None of the values below was calculated or measured; each is a machine-learned estimate of what the named method would yield. Some random noise has been added.

The entry for one Br atom in place of a host N atom immediately neighbouring one Ta atom in place of a host B atom in cubic BN records the ML-estimated HSE06 complex binding energy (sum of the two neutral formation energies minus that of the neutral pair) as -0.2 eV.
ML-estimated HSE06 predicts the complex binding energy (sum of the two neutral formation energies minus that of the neutral pair) for La2O3 (P-3m1) containing the Bi-on-O substitution and H at a site normally held by O as nearest neighbours to be about 0.26 eV.
This section concerns Ca(111) on Al-ended 211 MAX-type Ti2AlC(0001) with 2.1e14 C atoms per square centimetre trapped beneath the film (remark: this method has passed no lab check, and failed one on pairs that react), whose film-substrate work of separation (including relaxation, with the impurity remaining on the surface where it is more stable) in ML-estimated r2SCAN+rVV10 is about 1.86 J/m2.
Here the pair stabilization energy (energy saved by combining two neutral defects into a neutral complex) for one N atom in place of a host Ge atom in the first coordination shell of the Bi-on-Ge substitution in Ge is given by ML-estimated HSE06 as 1.6 eV.
Note on F occupying one Te site with one Cu atom in an interstitial position as its nearest neighbour in CdTe (remark: all defects neutral): pair binding energy with ML-estimated HSE06 is 0.6 eV.
Next is one Ti atom in an interstitial position at the interface that SiGe(001) forms with RhSi (remark: an idealized interface), where ML-estimated r2SCAN puts the interface segregation energy (lowest-energy interface site minus semiconductor bulk site) at -3.0 eV.
The table lists the ML-estimated HSE06 pair binding energy for SiGe, ordered as zinc blende (the real alloy is random) containing substitutional Zr on the Ge site and Ru at a site normally held by Si as nearest neighbours (remark: all defects neutral) as about 1.4 eV.
